Surrogate-model predictions

crystal & symmetry & system & functional & remark & result \\
\hline
alpha-GaN & - & substitutional yttrium on the gallium site complexed with a cobalt interstitial defect (Y_Ga–Co_i) & ML-predicted HSE06 hybrid DFT & shallow levels aren't counted & (2+/+) double donor level above the valence band 1.35 eV \\
Si3N4 & P6_3/m & diffusion of interstitial palladium, β-phase, charge state +1 & surrogate r2SCAN meta-GGA & - & migration barrier 0.28 eV \\
hexagonal GeO2 & - & substitutional cadmium on the germanium site complexed with substitutional hafnium on the germanium site (Cd_Ge–Hf_Ge) & ML-HSE06 hybrid DFT & shallow levels aren't counted & acceptor ionization energy (0/-) 2.05 eV \\
corundum (Al2O3) & - & substitutional iron on the aluminum site complexed with substitutional hafnium on the aluminum site (Fe_Al–Hf_Al) & surrogate HSE06 hybrid DFT & - & Eb (neutral defects, energy cost of separating the pair) 3.53 eV \\
diamond cubic Si & Fd-3m & La on Si's site next to interstitial H & ML-predicted HSE06 hybrid DFT & shallow levels aren't counted & (+/0) donor level above the valence band 0.32 eV \\
rutile (TiO2) & - & substitutional arsenic on the oxygen site complexed with a native titanium interstitial (As_O–Ti_i) & surrogate HSE06 hybrid DFT & - & Eb (As_O^{-} + Ti_i^{4+} -> (As_O-Ti_i)^{3+}, energy cost of separating the pair) 0.86 eV \\
alpha-Ge & - & substitutional phosphorus impurity complexed with a substitutional zinc impurity (P_Ge–Zn_Ge) & ML-predicted HSE06 hybrid DFT & - & Eb (P_Ge^{+} + Zn_Ge^{2-} -> (P_Ge-Zn_Ge)^{-}, energy cost of separating the pair) 0.9 eV \\
zinc-blende ZnSe & F-43m & substitutional oxygen on the selenium site complexed with substitutional titanium on the zinc site (O_Se–Ti_Zn) & ML-estimated HSE06 hybrid DFT & - & Eb (O_Se^{0} + Ti_Zn^{0} -> (O_Se-Ti_Zn)^{0}, energy cost of separating the pair) 0.36 eV \\
YF3 & Pnma & diffusion of interstitial lanthanum, orthorhombic, charge state +3 & estimated HSE06 hybrid DFT & - & migration barrier 2.1 eV \\
CaF2 & Fm-3m & substitutional phosphorus on the fluorine site complexed with a fluorine vacancy defect (P_F–Vac_F) & ML-estimated HSE06 hybrid DFT & - & Eb (P_F^{2-} + Vac_F^{0} -> (P_F-Vac_F)^{2-}, energy cost of separating the pair) 0.67 eV \\
bixbyite In2O3 & - & substitutional magnesium on the indium site complexed with a nitrogen interstitial defect (Mg_In–N_i) & ML-predicted HSE06 hybrid DFT & - & Eb (Mg_In^{0} + N_i^{2+} -> (Mg_In-N_i)^{2+}, energy cost of separating the pair) 1.74 eV \\
HfSiO4 & I4_1/amd & substitutional arsenic on the oxygen site complexed with substitutional arsenic on the oxygen site (As_O–As_O) & ML-HSE06 hybrid DFT & shallow levels aren't counted & (5+/4+) transition level above the valence band 0.38 eV \\
β-Ga2O3 & C2/m & Ca on Ga's site next to Mg on Ga's site & estimated HSE06 hybrid DFT & - & Eb (neutral defects, energy cost of separating the pair) 0.55 eV \\
C-type Sc2O3 & - & substitutional carbon on the scandium site complexed with substitutional zinc on the scandium site (C_Sc–Zn_Sc) & estimated HSE06 hybrid DFT & shallow levels aren't counted & (4-/5-) transition level above the valence band 5.66 eV \\
ferroelectric orthorhombic HfO2 & - & substitutional silicon on the oxygen site complexed with a vanadium interstitial defect & ML-HSE06 hybrid DFT & shallow levels aren't counted & (7+/6+) transition level above the valence band 2.09 eV \\
m-ZrO2 & - & substitutional lanthanum on the zirconium site complexed with a native oxygen interstitial (La_Zr–O_i) & ML-estimated HSE06 hybrid DFT & - & Eb (La_Zr^{-} + O_i^{2-} -> (La_Zr-O_i)^{3-}, energy cost of separating the pair) 0.16 eV \\
2H-WSe2 & P63/mmc & F on Se's site next to O on Se's site & ML-estimated HSE06 hybrid DFT & shallow levels aren't counted & (+/0) donor level above the valence band 0.82 eV \\
diamond (C) & - & substitutional bromine impurity complexed with a native carbon interstitial (Br_C–C_i) & ML-predicted HSE06 hybrid DFT & shallow levels aren't counted & acceptor ionization energy (0/-) 3.94 eV \\
HfZrO4 & Pc & substitutional scandium on the hafnium site complexed with a copper interstitial defect (Sc_Hf–Cu_i), atomically ordered alloy & ML-predicted HSE06 hybrid DFT & - & Eb (neutral defects, energy cost of separating the pair) 4.7 eV \\
tetragonal SrTiO3 & - & substitutional iron on the strontium site complexed with a nickel interstitial defect (Fe_Sr–Ni_i) & estimated HSE06 hybrid DFT & shallow levels aren't counted & (3+/2+) triple donor level above the valence band 1.26 eV \\
hexagonal La2O3 & P-3m1 & K on La's site next to Si on La's site & estimated HSE06 hybrid DFT & - & Eb (K_La^{2-} + Si_La^{+} -> (K_La-Si_La)^{-}, energy cost of separating the pair) 0.67 eV \\
InGaZnO4 & P2/m & substitutional yttrium on the indium site complexed with a gallium vacancy defect (Y_In–Vac_Ga), atomically ordered alloy & ML-estimated HSE06 hybrid DFT & - & Eb (Y_In^{+} + Vac_Ga^{0} -> (Y_In-Vac_Ga)^{+}, energy cost of separating the pair) 0.8 eV \\
rutile SnO2 & - & substitutional niobium on the tin site complexed with substitutional phosphorus on the tin site (Nb_Sn–P_Sn) & ML-estimated HSE06 hybrid DFT & - & Eb (Fermi energy at the valence band edge, energy cost of separating the pair) -0.04 eV \\
InP & F-43m & diffusion of interstitial vanadium, zinc-blende, charge state +1 & estimated HSE06 hybrid DFT & - & migration barrier 1.02 eV \\
4H-SiC & P63mc & interstitial Cl next to interstitial N & ML-HSE06 hybrid DFT & shallow levels aren't counted & (+/0) donor level above the valence band 0.99 eV \\
α-quartz SiO2 & P3221 & Te on O's site next to interstitial N & ML-estimated HSE06 hybrid DFT & shallow levels aren't counted & (3+/2+) triple donor level above the valence band 0.17 eV \\
wurtzite AlN & - & substitutional chlorine on the nitrogen site complexed with a nitrogen vacancy defect (Cl_N–Vac_N) & estimated HSE06 hybrid DFT & - & Eb (Fermi energy at the valence band edge, energy cost of separating the pair) -2.08 eV \\
ZnS & F-43m & Si migration by the interstitial mechanism, zinc-blende, charge 0 & ML-estimated r2SCAN meta-GGA & - & migration barrier 0.78 eV \\
zinc-blende GaP & - & substitutional lanthanum on the gallium site complexed with a nickel interstitial defect (La_Ga–Ni_i) & ML-estimated HSE06 hybrid DFT & - & Eb (La_Ga^{0} + Ni_i^{+} -> (La_Ga-Ni_i)^{+}, energy cost of separating the pair) 0.21 eV \\
Si2N2O & Cmc21 & Ge migration by the interstitial mechanism, orthorhombic, charge -2 & ML-r2SCAN meta-GGA & - & migration barrier 1.03 eV \\
BeO & P6_3mc & Vac_O-mediated C_O diffusion, wurtzite, charge state -2 & ML-estimated r2SCAN meta-GGA & - & migration barrier 5.24 eV \\
MgO & Fm-3m & K on Mg's site next to interstitial Li & estimated HSE06 hybrid DFT & - & Eb (Fermi energy at mid-gap, energy cost of separating the pair) 0.49 eV \\